Machine-learning estimates, not calculations

ML-r²SCAN+rVV10 gives Y$_2$C(0001) grown on ZrPtGe(101) a work per unit area to separate the interface into two free surfaces of 2.96 J m⁻². ML-r²SCAN+rVV10 predicts that NaBr(100) grown on MgI$_2$(01$\bar{1}$1) has a work per unit area to separate the interface into two free surfaces of 0.28 J m⁻². ML-r²SCAN+rVV10 predicts that TiS$_2$(0001) grown on K$_2$O(111) has a work per unit area to separate the interface into two free surfaces of 0.53 J m⁻². ML-r²SCAN+rVV10 predicts that YGa$_2$(0001) grown on cubic La(111) has a work per unit area to separate the interface into two free surfaces of 2.47 J m⁻². ML-r²SCAN+rVV10 gives bcc W(110) grown on In$_2$Si$_2$O$_7$(010) (remark: this method failed a lab check: work of separation) a work per unit area to separate the interface into two free surfaces of 2.33 J m⁻². ML-r²SCAN+rVV10 predicts that Mo$_3$Ge(100) grown on fcc Co(100) has a work per unit area to separate the interface into two free surfaces of 4.59 J m⁻². ML-r²SCAN+rVV10 predicts that Fm-3m Pb(111) on Pm-3m HfIr3(111) has a work per unit area to separate the interface into two free surfaces of 2.58 J m⁻². ML-r²SCAN+rVV10 gives NiAl(110) deposited on LaInO$_3$(010) (remark: this method failed a lab check: a work of adhesion's change between two substrates) a reversible work per unit area to separate the interface into two free surfaces of 2.4 J m⁻². ML-r²SCAN+rVV10 predicts that TmAu(111) grown on NbPd$_3$(101) has a work per unit area to separate the interface into two free surfaces of 3.59 J m⁻². ML-r²SCAN+rVV10 gives Mo$_2$N(101) grown on InF$_3$(10$\bar{1}$4) (remark: this method failed a lab check: work of separation) a work per unit area to separate the interface into two free surfaces of 2.38 J m⁻². ML-r²SCAN+rVV10 gives Im-3m Nb(100) on I41/a SrMoO4(112) (remark: this method failed a lab check: work of separation) a work per unit area to separate the interface into two free surfaces of 2.29 J m⁻². ML-r²SCAN+rVV10 predicts that F-43m InP(111)A on R-3m Sb2Te3(0001) has a work per unit area to separate the interface into two free surfaces of 0.48 J m⁻². ML-r²SCAN+rVV10 gives LaBi(100) grown on Ba$_2$SnO$_4$(001) (remark: this method failed a lab check: work of separation) a work per unit area to separate the interface into two free surfaces of 0.58 J m⁻². ML-r²SCAN+rVV10 predicts that LiTl(100) grown on cubic CdSe(110) (remark: this method failed a lab check: work of separation) has a work per unit area to separate the interface into two free surfaces of 0.94 J m⁻². ML-r²SCAN+rVV10 predicts that HfSi$_2$(021) grown on SrZn$_2$As$_2$(0001) (remark: this method failed a lab check: work of separation) has a work per unit area to separate the interface into two free surfaces of 1.06 J m⁻². ML-r²SCAN+rVV10 predicts that V(110) grown on KMgF$_3$(100) (remark: this method failed a lab check: work of separation) has a work per unit area to separate the interface into two free surfaces of 0.63 J m⁻². ML-r²SCAN+rVV10 gives PbSe(110) grown on Sr$_2$SnS$_4$(100) a work per unit area to separate the interface into two free surfaces of 0.65 J m⁻². ML-r²SCAN+rVV10 predicts that Sr(001) deposited on Ta$_2$C(01$\bar{1}$1) (remark: this method has passed no lab check, and failed one on pairs that react) has a reversible work per unit area to separate the interface into two free surfaces of 1.64 J m⁻². ML-r²SCAN+rVV10 gives Ima2 Ca2Al2O5(010) on Fm-3m SrO(100) a work per unit area to separate the interface into two free surfaces of 1.06 J m⁻². ML-r²SCAN+rVV10 predicts that hexagonal MoS$_2$(0001) grown on cubic CdS(111)B has a work per unit area to separate the interface into two free surfaces of 0.33 J m⁻². ML-r²SCAN+rVV10 gives PtCoO$_2$(11$\bar{2}$0) grown on Pt$_2$Si(101) a work per unit area to separate the interface into two free surfaces of 2.02 J m⁻². ML-r²SCAN+rVV10 predicts that Fm-3m Pt(100) on C2/m As2Te3(100) (remark: this method failed a lab check: work of separation) has a work per unit area to separate the interface into two free surfaces of 2.76 J m⁻². ML-r²SCAN+rVV10 predicts that Fe$_3$Al(110) grown on BaMoO$_3$(110) has a work per unit area to separate the interface into two free surfaces of 2.46 J m⁻². ML-r²SCAN+rVV10 predicts that SnSe(111) (Cmcm) grown on Ca$_2$SnO$_4$(010) has a work per unit area to separate the interface into two free surfaces of 1.1 J m⁻². ML-r²SCAN+rVV10 gives PtIn$_2$(110) grown on CdZnTe$_2$(112) [zincblende (110)] (remark: this method failed a lab check: work of separation) a work per unit area to separate the interface into two free surfaces of 0.99 J m⁻². ML-r²SCAN+rVV10 gives Ni(001) deposited on NiSi(210) (remark: this method has passed no lab check, and failed one on pairs that react) a reversible work per unit area to separate the interface into two free surfaces of 4.16 J m⁻². ML-r²SCAN+rVV10 gives VIr$_3$(111) grown on Re(10$\bar{1}$0) a work per unit area to separate the interface into two free surfaces of 6.22 J m⁻². ML-r²SCAN+rVV10 predicts that K(110) on BaWO4(101) (scheelite structure) (remark: this method failed a lab check: a work of adhesion's change between two substrates) has a reversible work per unit area to separate the interface into two free surfaces of 0.63 J m⁻². ML-r²SCAN+rVV10 predicts that I41/amd ThCl4(101) on Pm-3m BaZrO3(110) has a work per unit area to separate the interface into two free surfaces of 1.37 J m⁻². ML-r²SCAN+rVV10 predicts that AuSn(10$\bar{1}$0) grown on Mg(0001) has a work per unit area to separate the interface into two free surfaces of 1.4 J m⁻². ML-r²SCAN+rVV10 gives C2/c Cu6Sn5(110) on I41/a BaMoO4(001) (remark: this method failed a lab check: work of separation) a work per unit area to separate the interface into two free surfaces of 0.55 J m⁻². ML-r²SCAN+rVV10 predicts that Sr(111) deposited on rutile-structured GeO$_2$(110) (remark: this method failed a lab check: a work of adhesion's change between two substrates) has a reversible work per unit area to separate the interface into two free surfaces of 2.36 J m⁻².